ML estimates for real and hypothetical materials.

Crystal & Space group & System & Method & Remark & Result \\
\hline
Sn7VO16 & Immm, orthorhombic & (310) slab, from the bulk band edges & ML-DFT-HSE06 & - & ionisation energy 8.1 eV \\
Sr9Cu2Zn4O14 & C2/m & Y on Zn's site, in the growth that favours it most & ML-r²SCAN with HSE06 band edges & further charges may be stable & formation energy with the Fermi level at midgap 1.3 eV \\
La5Sn3N & C2/m, monoclinic & (11-2) slab & ML-r²SCAN+rVV10 & - & surface energy per unit area 1.0 J/m² \\
Mo8P5/O-terminated diamond(110) interface & - & - & ML-r²SCAN with HSE06 band edges & this method failed a lab check & n-type SBH 3.4 eV \\
AlGe2 & P6_222, hexagonal & (10-13) slab & an ML model of the study of adsorption in HSE06 (starting from r²SCAN's structures) & - & energy of hydrogen adsorption with the Heyd–Scuseria–Ernzerhof (HSE06) functional -0.1 eV \\
C14H12O2 & P-1, triclinic & - & ML-r²SCAN+rVV10 & - & bulk modulus 13 GPa \\
TiC(100)/single-layer GeSe contact & - & - & ML-r²SCAN+rVV10 with HSE06 band edges & this method failed a lab check & n-type SBH 1.2 eV \\
LaVO4 (lanthanum vanadate) & P2_1/c, monoclinic & substitutional molybdenum on the vanadium site & ML-DFT-HSE06 & further charges may be stable & (+1/0) defect level above the top of the valence band 4.1 eV \\
In0.6875Al0.0625Ga0.25As/Ge on GaAs(110) & - & - & ML-HSE06+SOC & this method failed a lab check & valence-band offset (first layer minus the second layer) -0.3 eV \\
Tl2PaTe3 & P-1, triclinic & thallium vacancy defect & ML-DFT-HSE06 & further charges may be stable & acceptor ionization energy (0/−1) 0.2 eV \\
SrLaAl4 & F-43m, cubic & - & ML-DFT-r2SCAN & - & plasma frequency ωp 4.0 eV \\
TaB2(0001) (P6/mmm)/AlN(0001)A (P6_3mc) Schottky contact, fit 3 & - & - & ML-r²SCAN+rVV10 with HSE06 band edges & this method failed a lab check & n-type SBH 2.6 eV \\
Ag6Cd3As4Te12 & R3, rhombohedral & arsenic antisite on the silver site & ML-r²SCAN with HSE06 band edges & further charges may be stable & (+1/0) defect level above the top of the valence band 0.4 eV \\
Mo alloyed with Br (T = 700 K) & - & - & ML-DFT-r2SCAN & - & segregation free energy at grain boundaries (ΔF_seg) -1.7 eV \\
YCuO2(11-20) (P6_3/mmc)/MnPd(110) (P4/mmm) stack, fit 2 & - & - & ML-r²SCAN+rVV10 & this method failed a lab check & work of separation (WoS) 1.6 J/m² \\
Li2AgAl2 & I41/amd & (101) surface & ML-DFT-r2SCAN & - & Ead of Cl using r²SCAN -2.2 eV \\